NaAg₃O₂ in Ibam by ML-DFT-r2SCAN -> estimated volumetric deformation potential of the energy gap -0.47 eV
ScTlBi₆O₁₂ in Pnma by ML-DFT-r2SCAN -> estimated volumetric deformation potential of the energy gap 0.55 eV
Sr₃La₂Ge₃O₁₂ in C2/c by ML-DFT-r2SCAN -> estimated volumetric deformation potential of the energy gap -4.02 eV
MnIrF6 in R-3 by ML-r2SCAN+U -> estimated volumetric deformation potential of the energy gap 0.49 eV
NiFeNb₄O₁₂ in P2₁ by ML-r2SCAN+U -> estimated volumetric deformation potential of the energy gap 3.81 eV
Er2GeO5 in P21/c by ML-DFT-r2SCAN (remark: 4f levels left out) -> estimated volumetric deformation potential of the energy gap -3.20 eV
YGd₃C₃ in P6₃/mmc by ML-DFT-r2SCAN -> estimated volumetric deformation potential of the energy gap 2.57 eV
SrTlO₂ in R3̄m by ML-DFT-r2SCAN -> estimated volumetric deformation potential of the energy gap 0.16 eV